Within ML-r2SCAN, TaSbO$_5$ in C2/c (remark: without LO-TO splitting) is found to have a highest zone-center phonon of 937 cm-1. CrAsTe in Pca2$_1$ was studied in ML-r2SCAN (remark: without LO-TO splitting), where its highest zone-center phonon equals 260 cm-1.